{"compound": "I-42d AgAlS2(101) with a Pnma LaInO3(001) overlayer", "method": "ML-r2SCAN+rVV10", "remark": "this method failed a lab check", "work of separation [J/m²]": 1.56}
{"compound": "BaTiFe2O6", "space_group": "R-3", "system": "(10-14) slab", "method": "ML-BEEF-vdW, on RPBE's structures", "adsorption energy of H by BEEF-vdW [eV]": -0.35}